Machine-learning estimates, not calculations

{"formula": "wurtzite zinc monoxide", "case": "defect pair of Cu on the Zn site and Ge on the Zn site", "xc": "ML-estimated HSE", "binding energy (positive if they attract) (Fermi level at mid-gap) [eV]": 0.2}
{"formula": "indium gallium zinc oxide", "sg": "P2/m, #10", "case": "defect pair of Cd on the Zn site and N in an interstitial position, ordered arrangement of the alloy atoms", "xc": "estimated HSE", "binding energy (positive if they attract) (Fermi level at the conduction band's bottom) [eV]": 0.15}
{"formula": "wurtzite AlN", "sg": "P63mc", "case": "Li on Al's site next to interstitial Na", "xc": "estimated HSE", "binding energy (positive if they attract) (Fermi level at the valence band's top) [eV]": 0.32}
{"formula": "zinc-blende ZnS", "sg": "F-43m, #216", "case": "defect pair of F on the S site and Y on the Zn site", "xc": "ML-HSE", "binding energy (positive if they attract) (F_S(-1) + Y_Zn(-1) → F_S–Y_Zn(-2)) [eV]": 1.32}
{"formula": "α-quartz silicon(IV) oxide", "sg": "P3221, #154", "case": "defect pair of Y on the Si site and Na in an interstitial position", "xc": "surrogate HSE", "binding energy (positive if they attract) (Fermi level at the conduction band's bottom) [eV]": 0.2}
{"formula": "monoclinic hafnium(IV) oxide", "case": "defect pair of Ba on the Hf site and an O self-interstitial", "xc": "ML-predicted HSE", "binding energy (positive if they attract) (Ba_Hf(-2) + O_i(0) → Ba_Hf–O_i(-2)) [eV]": 0.97}
{"formula": "alpha-aluminum(III) oxide", "case": "defect pair of As on the Al site and Cd on the Al site", "xc": "ML-estimated HSE", "binding energy (positive if they attract) (between neutral defects) [eV]": 3.41}
{"formula": "4H-carborundum", "sg": "P63mc, #186", "case": "defect pair of Mg on the Si site and a Si-on-C antisite defect", "xc": "ML-estimated HSE", "binding energy (positive if they attract) (Mg_Si(0) + Si_C(0) → Mg_Si–Si_C(0)) [eV]": 1.42}
{"formula": "c-elemental silicon", "case": "defect pair of a substitutional As impurity and a substitutional B impurity", "xc": "ML-estimated HSE", "binding energy (positive if they attract) (As_Si(+1) + B_Si(-1) → As_Si–B_Si(0)) [eV]": 0.37}
{"formula": "MgO", "sg": "Fm-3m", "case": "Cl on O's site next to N on O's site", "xc": "ML-estimated HSE", "binding energy (positive if they attract) (Cl_O(+1) + N_O(0) → Cl_O–N_O(+1)) [eV]": 0.16}
{"formula": "zinc-blende gallium monoarsenide", "case": "defect pair of an As-on-Ga antisite defect and Ni on the Ga site", "xc": "estimated HSE", "binding energy (positive if they attract) (As_Ga(+2) + Ni_Ga(-1) → As_Ga–Ni_Ga(+1)) [eV]": 0.5}
{"formula": "sinoite (disilicon dinitride oxide)", "case": "defect pair of Hf on the Si site and Na in an interstitial position", "xc": "ML-HSE", "binding energy (positive if they attract) (Hf_Si(0) + Na_i(-1) → Hf_Si–Na_i(-1)) [eV]": 1.48}
{"formula": "wurtzite beryllium monoxide", "case": "defect pair of La on the Be site and Li on the Be site", "xc": "ML-HSE", "binding energy (positive if they attract) (between neutral defects) [eV]": 8.26}
{"formula": "wurtzite gallium mononitride", "case": "defect pair of Br on the N site and Sn on the Ga site", "xc": "estimated HSE", "binding energy (positive if they attract) (Br_N(+2) + Sn_Ga(+1) → Br_N–Sn_Ga(+3)) [eV]": -1.36}
{"formula": "C", "sg": "Fd-3m", "case": "Re on C's site next to S on C's site", "xc": "surrogate HSE", "binding energy (positive if they attract) (Re_C(-1) + S_C(-1) → Re_C–S_C(-2)) [eV]": 3.78}
{"formula": "HfZrO4", "sg": "Pc", "case": "Lu on Hf's site next to interstitial C, an ordered alloy", "xc": "ML-predicted HSE", "binding energy (positive if they attract) (Fermi level at mid-gap) [eV]": 0.93}
{"formula": "zirconium(IV) silicate", "sg": "I41/amd, #141", "case": "defect pair of Ti on the Zr site and Ti on the Zr site", "xc": "surrogate HSE", "binding energy (positive if they attract) (Ti_Zr(0) + Ti_Zr(+1) → Ti_Zr–Ti_Zr(+1)) [eV]": 0.09}
{"formula": "beta-trisilicon tetranitride", "case": "defect pair of Y on the Si site and a Si-site vacancy", "xc": "ML-estimated HSE", "binding energy (positive if they attract) (Y_Si(+1) + v_Si(0) → Y_Si–v_Si(+1)) [eV]": 3.1}
{"formula": "beta-Ga2O3", "sg": "C2/m", "case": "C on Ga's site next to a vacancy of Ga", "xc": "ML-predicted HSE", "binding energy (positive if they attract) (C_Ga(+1) + v_Ga(-2) → C_Ga–v_Ga(-1)) [eV]": 1.77}
{"formula": "monoclinic zirconium(IV) oxide", "case": "defect pair of Be on the Zr site and Sc on the Zr site", "xc": "ML-HSE", "binding energy (positive if they attract) (Be_Zr(+1) + Sc_Zr(-1) → Be_Zr–Sc_Zr(0)) [eV]": 0.88}